V$_4$Ni$_9$P$_2$O$_{24}$ [Pm]; ML-r2SCAN; bulk modulus 137 GPa
ordered Sr$_{0.5}$Ca$_{0.5}$O [Pnma], Ca antisite on the Sr site, at the defect's most favorable μ limit; ML-r2SCAN with HSE06 band edges (remark: further charges may be stable); defect formation energy at mid-gap 0.3 eV
a-Si$_{0.42}$La$_{0.38}$Al$_{0.2}$O$_{1.71}$; ML-HSE06 (remark: a learned potential made the glass); estimated gap with tail states 5.7 eV
AuInBi [F$\bar{4}$3m]; ML-r2SCAN; bulk modulus 68 GPa
ML GeS/NbC (100) interface; ML-r2SCAN+rVV10; unrelaxed separation energy per unit area 0.8 J/m²
Na$_2$CO$_3$ (disodium carbonate) [P6$_3$/mmc]; ML-r2SCAN+rVV10; shear modulus 26 GPa
CaMgTe$_2$ [R$\bar{3}$m]; ML-r2SCAN; ε$_∞$ 6.6
VPd$_2$ on diamond (001); ML-r2SCAN; energy per unit interface area 3.9 J/m²
LiTi$_2$Ga (110) surface [Fm$\bar{3}$m]; ML-r2SCAN; WF 3.7 eV
a-Ga$_{0.1}$Te$_{0.18}$Se$_{0.72}$; ML-HSE06 (remark: a learned potential made the glass); estimated electronic gap not counting tail states 1.6 eV
amorphous Ge30As9Te43S18; ML-r2SCAN+D3 (remark: a learned potential made the glass); energy of formation (E$_{form}$) 0.0 eV per atom
HfRu$_2$PtB [R$\bar{3}$m]; ML-r2SCAN; shear modulus 114 GPa